Neural-network predictions for real and hypothetical materials (not first-principles results).

interface of Si₁₋ₓGeₓ (x = 0.9375) with Ge₁₋ₓSnₓ (x = 0.03125), coherently strained to (110)-oriented In₀.₈₇₅Ga₀.₁₂₅P by ML-HSE06 + SOC (remark: this method failed a lab check) => band offset CBM(Ge₀.₉₆₈₇₅Sn₀.₀₃₁₂₅) − CBM(Si₀.₀₆₂₅Ge₀.₉₃₇₅) -0.05 eV
monoclinic GaSr₂SiP (P2₁/m, monoclinic), point defect Fe_Ga by ML-r2SCAN+rVV10 with HSE06 band edges (remark: further charges may be stable) => E(0/−) - E_VBM 0.35 eV
monoclinic W₂MoCa₉S₁₂O₆ (Cm, monoclinic) by ML-r2SCAN+U => conduction-band effective mass 3.4 m₀
monoclinic UNa₂K₂Se₇ (C2/m, monoclinic) by ML-r2SCAN+U => effective mass (holes) 3.02 m₀
rhombohedral ScBe₃N₃ (R-3, rhombohedral) by an ML model of a calculation of effective masses (r2SCAN on HSE06's structure, without spin-orbit coupling) => average hole effective mass 0.76 m₀
a-Hf₀.₃₈Zr₀.₃₆Y₀.₂₆Ox by ML-r2SCAN+rVV10 (remark: a learned potential made the glass) => elastic modulus 136 GPa
V(111)/Ba₃V₂O₈(0001) interface by ML-r2SCAN+rVV10 with HSE06 band edges (remark: this method failed a lab check) => Schottky barrier to the conduction band 0.51 eV
monoclinic Ta₂HfC₃ (C2/m, monoclinic) by ML-r2SCAN => estimated electronic band gap 0.00 eV